These calculated values have been blurred a little, so none is exact.

With the approximate hybrid DFT (HSE06) functional, the interfacial segregation energy relative to bulk AlAs for substitutional Sc on the Al or Ga site at the AlAs/GaAs(001) heterointerface (1.56×10¹⁴ atoms/cm²) works out to about 0.04 eV.
Approximate hybrid DFT (HSE06) | Zn in place of Ga or In at the interface of In0.25Ga0.75As on GaAs(001) (1.56×10¹⁴ per cm²) | interfacial segregation energy relative to bulk GaAs | about -0.1 eV
[approximate hybrid DFT (HSE06)] The segregation energy relative to bulk silicon for Zn_Ge or Zn_Si at the Ge/Si(110) interface (1.59×10¹⁴ atoms/cm²) is -0.9 eV.
The short answer is that the approximate hybrid DFT (HSE06) interfacial segregation energy relative to bulk Si<sub>0.75</sub>Ge<sub>0.25</sub> for Si<sub>0.75</sub>Ge<sub>0.25</sub> on (110) Si with Ga substitution for either Ge or Si at the interface (1.19×10¹⁴ atoms/cm²) (remark: the alloy is an ordered stand-in) is about -0.01 eV.
Estimated segregation energy relative to bulk silicon for B in place of Ge or Si at the interface of Si0.5Ge0.5 on Si(110) (1.19×10¹⁴ per cm²) (remark: the alloy is an ordered stand-in) (approximate hybrid DFT (HSE06)): about -0.3 eV.
The predicted segregation energy relative to bulk germanium for substitutional S on the Ge site at the GaAs/Ge(110) interface (1.46×10¹⁴ atoms/cm²) (remark: another sort of site lies lower), using approximate DFT (r2SCAN), is -0.48 eV.
System: interfacial Cu_i in Si<sub>0.75</sub>Ge<sub>0.25</sub>/Si(001) (1.69×10¹⁴ atoms/cm²) (remark: the alloy is an ordered stand-in); functional: approximate hybrid DFT (HSE06); interfacial segregation energy relative to bulk Si<sub>0.75</sub>Ge<sub>0.25</sub>: about -0.07 eV.
Modelling Sn_Ge or Sn_Si at the Ge/Si<sub>0.25</sub>Ge<sub>0.75</sub>(001) heterointerface (1.59×10¹⁴ atoms/cm²) (remark: the alloy is an ordered stand-in) with approximate hybrid DFT (HSE06), one finds that the segregation energy relative to bulk germanium is about 0.0 eV.
Q: What is the approximate DFT (r2SCAN) segregation energy relative to bulk silicon for Si<sub>0.75</sub>Ge<sub>0.25</sub> on (110) Si with Be substitution for either Ge or Si at the interface (1.19×10¹⁴ atoms/cm²) (remark: the alloy is an ordered stand-in)? A: about -0.3 eV.
What does approximate hybrid DFT (HSE06) give for the interfacial segregation energy relative to bulk InP of substitutional Al on the Ga or In site at the In<sub>0.5</sub>Ga<sub>0.5</sub>As/InP(001) heterointerface (1.43×10¹⁴ atoms/cm²)? about -0.01 eV.
For Te in place of As or P at the interface of In0.5Ga0.5As on InP(001) (1.43×10¹⁴ per cm²), the interfacial segregation energy relative to bulk InP at the approximate hybrid DFT (HSE06) level of theory is about -0.07 eV.
The interfacial segregation energy relative to bulk AlAs that approximate hybrid DFT (HSE06) assigns to Te incorporated on the As sublattice at the AlAs-on-GaAs(001) interface (1.56×10¹⁴ atoms/cm²) is about 0.04 eV.
The approximate DFT (r2SCAN) value of the segregation energy relative to bulk silicon for Si<sub>0.5</sub>Ge<sub>0.5</sub> on (001) Si with P substitution for either Ge or Si at the interface (1.69×10¹⁴ atoms/cm²) (remark: the alloy is an ordered stand-in) is 0.04 eV.
If approximate hybrid DFT (HSE06) is used for Si<sub>0.5</sub>Ge<sub>0.5</sub> on (110) Si with Sb substitution for either Ge or Si at the interface (1.19×10¹⁴ atoms/cm²) (remark: the alloy is an ordered stand-in), the resulting segregation energy relative to bulk silicon is -0.02 eV.
